Estimates for ideal, clean interfaces

| Compound | Theory | Remark | Work of separation [J/m^2] |
|---|---|---|---|
| cubic VH<sub>2</sub>(111)/orthorhombic Ti<sub>3</sub>B<sub>4</sub>(001) stack | estimated r2SCAN+rVV10 | - | 2.9 |
| Pm-3m HoRh(100) on Im-3m Ir3Ge7(110) | estimated r2SCAN+rVV10 | - | 3.7 |
| CuZn(110)/orthorhombic perovskite-structured LaInO<sub>3</sub>(010) interface | estimated r2SCAN+rVV10 | this method failed a lab check: a work of adhesion's change between two substrates | 2 |
| rhombohedral B<sub>13</sub>C<sub>2</sub>(01-12)/orthorhombic NiSi(001) stack | estimated r2SCAN+rVV10 | - | 3.9 |
| Ga(010)/CuAl2-structured Ta<sub>2</sub>B(101) interface | estimated r2SCAN+rVV10 | this method has passed no lab check, and failed one on pairs that react | 3.8 |
| In(101)/fluorite-structured CoSi<sub>2</sub>(111) interface | estimated r2SCAN+rVV10 | this method has passed no lab check, and failed one on pairs that react | 1.8 |
| hexagonal NbAu<sub>2</sub>(11-20)/hexagonal PtSn(10-10) stack | estimated r2SCAN+rVV10 | - | 2.4 |
| trigonal TiSe<sub>2</sub>(0001)/hexagonal SrPd<sub>5</sub>(11-21) stack | estimated r2SCAN+rVV10 | - | 1.5 |
| Cr(110)/rutile-structured RuO<sub>2</sub>(110) interface | estimated r2SCAN+rVV10 | this method has passed no lab check, and failed one on pairs that react | 4.2 |
| Na(110)/TaN-ended TaN(11−21) (ε-TaN type) interface | estimated r2SCAN+rVV10 | this method has passed no lab check, and failed one on pairs that react | 1.2 |
| Ir(111)/cubic perovskite-structured KTaO<sub>3</sub>(110) interface | estimated r2SCAN+rVV10 | this method failed a lab check: a work of adhesion's change between two substrates | 1 |
| Fm-3m DyH2(110) on Pnma ThS2(100) | estimated r2SCAN+rVV10 | this method failed a lab check: work of separation | 1.2 |
| tetragonal CdGeAs<sub>2</sub>(110)/cubic SrF<sub>2</sub>(110) stack | estimated r2SCAN+rVV10 | - | 0.5 |
| orthorhombic SrRuO<sub>3</sub>(010)/cubic ScSb(100) stack | estimated r2SCAN+rVV10 | - | 3.2 |
| trigonal BaZnO<sub>2</sub>(10-10)/orthorhombic InVO<sub>4</sub>(010) stack | estimated r2SCAN+rVV10 | - | 2 |
| tetragonal AlInP<sub>2</sub>(100) [zincblende (110)]/α-Li<sub>3</sub>N(10-10) stack | estimated r2SCAN+rVV10 | - | 1.5 |
| Re(0001) on O-ended PtCoO2(0001) (delafossite structure) | estimated r2SCAN+rVV10 | this method has passed no lab check, and failed one on pairs that react | 3.8 |
| A15 Cr<sub>3</sub>Si(110)/monoclinic Nb<sub>6</sub>C<sub>5</sub>(110) stack | estimated r2SCAN+rVV10 | - | 5.8 |
| CsCl-type TbZn(111)/cementite-type Cr<sub>3</sub>C(010) stack | estimated r2SCAN+rVV10 | - | 4 |
| pyrite-type RuTe<sub>2</sub>(110)/marcasite-type OsSb<sub>2</sub>(110) stack | estimated r2SCAN+rVV10 | - | 1.7 |
| Au(111) on Zr-ended SrZrO3(101) (orthorhombic perovskite structure) | estimated r2SCAN+rVV10 | this method failed a lab check: a work of adhesion's change between two substrates | 1 |
| hexagonal BeO(11-20)/rock-salt NaI(100) stack | estimated r2SCAN+rVV10 | - | 0.3 |
| fcc Au(111)/orthorhombic SrSi<sub>6</sub>N<sub>8</sub>(110) stack | estimated r2SCAN+rVV10 | this method failed a lab check: work of separation | 2 |
| cubic MgPd(110)/tetragonal CoPt(001) stack | estimated r2SCAN+rVV10 | - | 3.5 |